Task: estimate the ML-r2SCAN+rVV10 result for monolayer HfS2 on Rh(111).
Answer: unrelaxed work of separation 1.64 J/m²

Q: What does ML-r2SCAN+rVV10 give for the Pd (100)/PbI₂ monolayer junction?
A: The unrelaxed work of separation is 1.61 J/m².

Q: What does ML-r2SCAN+rVV10 give for the Co (0001)/ZrS₂ monolayer junction?
A: The unrelaxed work of separation is 1.44 J/m².

Task: estimate the ML-r2SCAN+rVV10 result for the Ir (100)/ZrSe₂ monolayer junction.
Answer: unrelaxed work of separation 1.80 J/m²

Task: estimate the ML-r2SCAN+rVV10 result for the Td-MoTe₂/GaSe monolayer junction.
Answer: unrelaxed work of separation 0.23 J/m²

Q: What does ML-r2SCAN+rVV10 give for monolayer MoSSe (S side down) on ZrSiS?
A: The unrelaxed work of separation is 0.31 J/m².

Task: estimate the ML-r2SCAN+rVV10 result for monolayer PtSe2 on VSe2.
Answer: unrelaxed work of separation 0.30 J/m²

Q: What does ML-r2SCAN+rVV10 give for monolayer SnS2 on PdTe2?
A: The unrelaxed work of separation is 0.24 J/m².

Q: What does ML-r2SCAN+rVV10 give for the Pt (111)/BiOI monolayer junction?
A: The unrelaxed work of separation is 0.61 J/m².

Task: estimate the ML-r2SCAN+rVV10 result for the Ru (112̄0)/InSe monolayer junction.
Answer: unrelaxed work of separation 4.27 J/m²

Q: What does ML-r2SCAN+rVV10 give for the Pd (110)/BiOCl monolayer junction?
A: The unrelaxed work of separation is 0.83 J/m².

Task: estimate the ML-r2SCAN+rVV10 result for the Tl (101̄0)/MoS₂ monolayer junction.
Answer: unrelaxed work of separation 0.45 J/m²

Q: What does ML-r2SCAN+rVV10 give for the IrO₂ (110)/GaTe monolayer junction?
A: The unrelaxed work of separation is 0.65 J/m².

Q: What does ML-r2SCAN+rVV10 give for the Rh (111)/WSSe monolayer (S side down) junction?
A: The unrelaxed work of separation is 1.43 J/m².

Q: What does ML-r2SCAN+rVV10 give for the RhTe₂/Sb₂Te₃ monolayer junction?
A: The unrelaxed work of separation is 0.35 J/m².

Q: What does ML-r2SCAN+rVV10 give for the Pt₃Sn (111)/HfS₂ monolayer junction?
A: The unrelaxed work of separation is 0.82 J/m².

Task: estimate the ML-r2SCAN+rVV10 result for the NbC (100)/antimonene monolayer junction.
Answer: unrelaxed work of separation 0.76 J/m²

Q: What does ML-r2SCAN+rVV10 give for the Cu (100)/antimonene monolayer junction?
A: The unrelaxed work of separation is 1.25 J/m².

Task: estimate the ML-r2SCAN+rVV10 result for the Ti (0001)/ZrSe₂ monolayer junction.
Answer: unrelaxed work of separation 2.65 J/m²

Q: What does ML-r2SCAN+rVV10 give for monolayer SnSe2 on HfN(100)?
A: The unrelaxed work of separation is 2.98 J/m².

Q: What does ML-r2SCAN+rVV10 give for the Os (0001)/PdSe₂ monolayer junction?
A: The unrelaxed work of separation is 3.63 J/m².

Q: What does ML-r2SCAN+rVV10 give for the Pd (100)/PtTe₂ monolayer junction?
A: The unrelaxed work of separation is 2.06 J/m².

Task: estimate the ML-r2SCAN+rVV10 result for the Zn (101̄0)/TiS₃ monolayer junction.
Answer: unrelaxed work of separation 0.45 J/m²

Task: estimate the ML-r2SCAN+rVV10 result for the CoSi₂ (110)/BiOBr monolayer junction.
Answer: unrelaxed work of separation 0.29 J/m²